Estimated by a model fitted to DFT

According to ML-estimated HSE, a nearest-neighbor O<sub>i</sub>–Be<sub>i</sub> pair in monoclinic hafnium dioxide has a pair binding energy for Be<sub>i</sub><sup>+2</sup> + O<sub>i</sub><sup>+1</sup> → (Be<sub>i</sub>-O<sub>i</sub>)<sup>+3</sup> (positive means attraction) of -0.38 eV.
According to ML-estimated HSE, a nearest-neighbor Ta<sub>In</sub>–Al<sub>In</sub> pair in IGZO (space group P2/m) (an ordered alloy) has a pair binding energy for neutral defects (positive means attraction) of 0.09 eV.
According to estimated HSE, a nearest-neighbor K<sub>i</sub>–Sn<sub>Al</sub> pair in alpha-aluminium oxide has a pair binding energy for Sn<sub>Al</sub><sup>+1</sup> + K<sub>i</sub><sup>+1</sup> → (Sn<sub>Al</sub>-K<sub>i</sub>)<sup>+2</sup> (positive means attraction) of -0.32 eV.
At the estimated HSE level, a nearest-neighbor Be<sub>i</sub>–In<sub>Zr</sub> pair in monoclinic zirconium oxide shows a pair binding energy for neutral defects (positive means attraction) of 3.81 eV.
According to ML-HSE, a nearest-neighbor B<sub>Si</sub>–As<sub>Si</sub> pair in silicon has a pair binding energy for As<sub>Si</sub><sup>+1</sup> + B<sub>Si</sub><sup>-1</sup> → (As<sub>Si</sub>-B<sub>Si</sub>)<sup>0</sup> (positive means attraction) of 0.37 eV.
At the ML-predicted HSE level, a nearest-neighbor Fe<sub>Zr</sub>–As<sub>Zr</sub> pair in HZO (space group Pc) (an ordered alloy) shows a pair binding energy for Fermi level at the host's own trapped hole's level (positive means attraction) of 0.08 eV.
At the estimated HSE level, a nearest-neighbor Zr<sub>Ga</sub>–Be<sub>Ga</sub> pair in gallium(III) nitride shows a pair binding energy for n-type limit, E<sub>F</sub> = E<sub>c</sub> (positive means attraction) of 0.6 eV.
According to estimated HSE, a nearest-neighbor K<sub>i</sub>–F<sub>i</sub> pair in germanium has a pair binding energy for F<sub>i</sub><sup>-1</sup> + K<sub>i</sub><sup>+1</sup> → (F<sub>i</sub>-K<sub>i</sub>)<sup>0</sup> (positive means attraction) of 0.58 eV.
At the ML-HSE level, a nearest-neighbor Cr<sub>i</sub>–Al<sub>Ge</sub> pair in α-quartz germanium oxide shows a pair binding energy for Al<sub>Ge</sub><sup>-1</sup> + Cr<sub>i</sub><sup>+2</sup> → (Al<sub>Ge</sub>-Cr<sub>i</sub>)<sup>+1</sup> (positive means attraction) of 2.29 eV.
According to surrogate HSE, a nearest-neighbor Sc<sub>Mo</sub>–In<sub>Mo</sub> pair in 2H-molybdenum(IV) sulfide (space group P6<sub>3</sub>/mmc) has a pair binding energy for In<sub>Mo</sub><sup>-2</sup> + Sc<sub>Mo</sub><sup>-2</sup> → (In<sub>Mo</sub>-Sc<sub>Mo</sub>)<sup>-4</sup> (positive means attraction) of -1.44 eV.
According to ML-predicted HSE, a nearest-neighbor F<sub>i</sub>–Br<sub>O</sub> pair in c-indium sesquioxide has a pair binding energy for Br<sub>O</sub><sup>+3</sup> + F<sub>i</sub><sup>0</sup> → (Br<sub>O</sub>-F<sub>i</sub>)<sup>+3</sup> (positive means attraction) of 0.92 eV.
At the estimated HSE level, a nearest-neighbor Lu<sub>Si</sub>–Ge<sub>Si</sub> pair in low quartz (silicon dioxide) shows a pair binding energy for E<sub>F</sub> = E<sub>v</sub> + E<sub>g</sub>/2 (positive means attraction) of -0.03 eV.
At the ML-predicted HSE level, a nearest-neighbor Va<sub>Ti</sub>–Va<sub>Ti</sub> pair in anatase titania shows a pair binding energy for Va<sub>Ti</sub><sup>-4</sup> + Va<sub>Ti</sub><sup>-4</sup> → (Va<sub>Ti</sub>-Va<sub>Ti</sub>)<sup>-8</sup> (positive means attraction) of -0.94 eV.
At the ML-HSE level, a nearest-neighbor H<sub>i</sub>–Sc<sub>Si</sub> pair in hafnium orthosilicate (space group I4<sub>1</sub>/amd) shows a pair binding energy for Sc<sub>Si</sub><sup>-1</sup> + H<sub>i</sub><sup>-1</sup> → (Sc<sub>Si</sub>-H<sub>i</sub>)<sup>-2</sup> (positive means attraction) of -0.04 eV.
According to surrogate HSE, a nearest-neighbor K<sub>i</sub>–Va<sub>P</sub> pair in indium(III) phosphide has a pair binding energy for E<sub>F</sub> = E<sub>v</sub> + E<sub>g</sub>/2 (positive means attraction) of 0.16 eV.
At the estimated HSE level, a nearest-neighbor Te<sub>N</sub>–C<sub>N</sub> pair in aluminum nitride shows a pair binding energy for p-type limit, E<sub>F</sub> = E<sub>v</sub> (positive means attraction) of 0.2 eV.